Estimates, from a fitted model

Columns: ML-estimated melting point [K]; ML-estimated thermal conductivity [W/(m K)]; ML-estimated atomic volume Ω [Å^3]; ML-estimated shear modulus [GPa]
Mg4RbP3 1568, 3.4, 23.9, 23
Ag8In9Pr26 1094, 3.3, 29.7, 19
KGe2 904, 7.3, 27.3, 16
ZrNi2Ge 1706, 8, 14.10, 61
V5Pd3 1727, 20, 14.10, 64
SbF5 374, 2.6, 15.06, 14
In2Ir3Ca 1797, 15, 18.80, 61
F (space group Cmce, orthorhombic) 75.6, 2.3, 15.27, 3.3
Cd2Ge (space group Fm-3m) 719, 18, 22.8, 25
Na2GeS3 928, 1.6, 23.6, 12
LuGe3Ga7 701, 17, 18.70, 31
Ag3InCd4La 997, 24, 21.7, 27
Fe3RbF10 1005, 2.6, 14.20, 27
TlH3 368, 3.3, 14.58, 10
Sn2AgF5 616, 0.76, 17.13, 12
CFN 194, 4.3, 15.10, 4.0
NaAl 771, 13, 22.8, 16
SrTb26Si9Ru8 1438, 1.1, 24.1, 36
Te0.7Se0.3 654, 1.4, 31.0, 15
Co4MnY 1550, 13, 14.13, 53
Ni17Li2 1525, 90, 10.95, 78
EuClI 1043, 0.9, 30.3, 15
PtP 1382, 20, 15.71, 58
K6PrInCl12 871, 0.65, 30.1, 8